Surrogate-model predictions

[surrogate r²SCAN+rVV10] tetragonal Mo2B(101) on AlB2-type ThNi2(10-10): work of separation = 5.18 J/m²
[surrogate r²SCAN+rVV10] Mn5Si3-type Ti5Si3(10-11) on tetragonal FePt(100): work of separation = 4.69 J/m²
[surrogate r²SCAN+rVV10] I4/mmm Sr4P2O(001) on Aea2 Si2CN4(100): work of separation = 1.15 J/m²
[surrogate r²SCAN+rVV10] film of RuAl(110) on Nb2O5(110) (B-type pentoxide structure) (remark: this method failed a lab check: a work of adhesion's change between two substrates): work of separation = 1.33 J/m²